Estimated by a model fitted to DFT

According to ML-HSE06, a nearest-neighbor La_{Ga}–V_{Ga} pair in gallium mononitride (GaN) has a binding energy of the complex (positive = bound) for (La_{Ga}-V_{Ga})[-3] formed from La_{Ga}[0] + V_{Ga}[-3] of 0.88 eV.
At the estimated HSE06 level, a nearest-neighbor Fe_{Al}–H_{i} pair in θ-aluminum(III) oxide shows a binding energy of the complex (positive = bound) for neutral pair from neutral constituents of 2.72 eV.
According to ML-predicted HSE06, a nearest-neighbor Y_{Hf}–Na_{i} pair in baddeleyite-type hafnium(IV) oxide has a binding energy of the complex (positive = bound) for neutral pair from neutral constituents of 5.36 eV.
According to ML-predicted HSE06, Au on C's site next to interstitial Na in 4H-SiC (P63mc) (remark: shallow levels aren't counted) has an E(-2/-1) - E_VBM of 2.49 eV.
At the ML-predicted HSE06 level, Sb migration by the interstitial mechanism in ZrO2 (P21/c) (monoclinic, charge +1) shows a migration barrier of 2.26 eV.
According to ML-predicted HSE06, Mn on Al's site next to W on Al's site in wurtzite AlN (P63mc) (remark: shallow levels aren't counted) has an E_CBM - E(+2/+3) of 4.8 eV.